FrIn2VCl6 (C2/c) by ML-r2SCAN+U+rVV10 => separation of the two highest valence bands in the VBM spin channel 0.039 eV